Surrogate-model predictions

Within ML-predicted r2SCAN+rVV10, ScAl3(100) on Al(111) is found to have a work of separation W_sep of 2 J/m². Within ML-predicted r2SCAN+rVV10, P63/mmc VP(10-10) on Fd-3m ZnRh2O4(100) (remark: this method failed a lab check: work of separation) is found to have a work of separation W_sep of 2.7 J/m². Within ML-predicted r2SCAN+rVV10, Al3Sc(111) on MoB2(10−14) (rhombohedral MoB2 structure) (remark: this method has passed no lab check, and failed one on pairs that react) is found to have a work of separation W_sep of 3.1 J/m². I41/amd HfSiO4(100) on R-3m NaHF2(11-20) was studied in ML-predicted r2SCAN+rVV10, where its work of separation W_sep equals 0.9 J/m².